Output of a DFT surrogate for known or invented materials (not calculations):

Crystal	Symmetry	System	Functional	Remark	Result
KCrCl<sub>4</sub>	Imma	at 300 K	ML-r2SCAN+U	-	isotopically pure lattice thermal conductivity 0.95 W/(m K)
BaNbSbO<sub>6</sub>	P-31c	O-site N	ML-DD-RSH-CAM	further charges may be stable	transition level above valence band (0/-1) 3.48 eV
Cs<sub>2</sub>BiF<sub>5</sub>	Cmcm	-	ML-r²SCAN	-	electron effective mass 1.46 m_e
Al/diamond(001) Schottky junction	-	-	ML-r²SCAN	-	interface energy 3.42 J/m²
RbInTe2	C2/c	-	ML-r²SCAN	-	electronic permittivity by r2SCAN 5.51
Sc2O3	Ia-3	Hf on Sc's site, in the growth that favours it most	ML-r2SCAN with HSE06 band edges	further charges may be stable	formation energy with Fermi level in mid gap -1.71 eV
Cs<sub>2</sub>BaAl<sub>3</sub>TlF<sub>16</sub>	P-1	(111) slab	ML-r²SCAN	-	surface energy 0.41 J/m2
SrCN<sub>2</sub>(01-12) [R-3m] covered by Bi<sub>2</sub>GeTe<sub>4</sub>(0001) [R-3m]	-	-	ML-r2SCAN+rVV10	this method failed a lab check	work of separation 0.29 J/m²
K<sub>3</sub>Tb<sub>4</sub>TlSe<sub>8</sub>	C222<sub>1</sub>	-	ML-r2SCAN and r2SCAN+rVV10	-	static dielectric constant 15.1
AlF<sub>3</sub>(01−12) (rhombohedral trifluoride structure) covered by W(110)	-	-	ML-r2SCAN+rVV10 with HSE06 band edges	-	electron barrier 2.74 eV
a-HfSiO<sub>4</sub> with a PtV overlayer	-	-	ML-r²SCAN	a learned potential made the glass	unrelaxed work of separation 1.56 J/m²
RuSb<sub>2</sub>(010) [Pnnm]/AlN(10-10) [P6<sub>3</sub>mc] heterostructure	-	-	ML-r2SCAN+rVV10 with HSE06 band edges	-	valence offset (film less substrate) 2.22 eV
a-ZrO<sub>2</sub> with an Os<sub>3</sub>Pt overlayer	-	-	ML-r²SCAN	a learned potential made the glass	unrelaxed work of separation 2.03 J/m²
Ga<sub>2</sub>Se<sub>5</sub>	Pnnm	(013) slab	ML-r2SCAN+rVV10	-	ionization potential 5.68 eV
Al0.125Ga0.875As0.5625P0.4375/Si on Ge(001)	-	-	ML-HSE06 with spin–orbit coupling	this method failed a lab check	electron barrier from the first layer into the second -0.86 eV
Tm2GeTe4	P1	-	ML-r2SCAN+rVV10	-	shear modulus 21.6 GPa
ZrMo<sub>2</sub>/GaAs(110) Schottky junction	-	-	ML-r²SCAN	-	interface energy 0.18 J/m²
Cr<sub>3</sub>B<sub>4</sub>	Immm	-	ML-r²SCAN	-	resistivity at 300 K 31.2 μΩ cm
CaMgAg2	P63/mmc	(0001) surface	ML-RPBE	-	adsorption energy of H by RPBE -0.26 eV
BaAl<sub>2</sub>Te<sub>4</sub>	Fddd	(010) slab	ML-r2SCAN+rVV10	-	ionization potential 4.51 eV
HfSb<sub>2</sub>	I4/mcm	neutral Hf vacancy, Hf-rich	ML-r²SCAN	-	formation energy 2.58 eV
Ti<sub>3</sub>Al<sub>4</sub>SiSe<sub>6</sub>S<sub>18</sub>	P-1	-	ML-r2SCAN and r2SCAN+rVV10	-	electronic permittivity 6.78
Ag	P6<sub>3</sub>/mmc	isolated S impurity	ML-r²SCAN	-	heat of solution from its element 0.35 eV
Li<sub>2</sub>CaF<sub>4</sub>	Cmcm	(100) slab	ML-r²SCAN	-	ionization potential 7.87 eV